- TlBiAg2Br6 (R-3): ML-r2SCAN+rVV10 shifted to the HSE06 gap estimated onset above band gap 0.145 eV
- Cs2AsOCl5 (Cmcm, no. 63): ML-r2SCAN+rVV10 and HSE06 strongest infrared line 701 cm-1
- Cs2Fr2PdTe2Cl2 (Cmcm, no. 63): ML-r2SCAN+rVV10 cohesive energy 3.25 eV/atom
- Ti2CoH3 (P-3m1, no. 164): ML-r²SCAN size of the spin polarisation at Fermi level 6.5 %
- Cs2Cu3O4 (R-3m): ML-r2SCAN+U+rVV10 lead of parallel spins over the best other order -10 meV per magnetic atom
- InPSe3S (Pc, no. 7): ML-r2SCAN+rVV10 and r2SCAN hole polaron binding 29 meV
- Ho2Rh3Ge5 (Ibam, no. 72): ML-r²SCAN transverse sound speed 2.18 km/s
- SrIn2Se3 (Immm, no. 71): ML-r²SCAN states at the Fermi level 0.256 per eV per atom